Estimates for ideal, clean interfaces

Compound & Theory & Ideal work of separation [J/m2] \\
\hline
P63/mmc Mg(0001) on Im-3m Nb(111) & ML-r²SCAN+rVV10 & 2.4 \\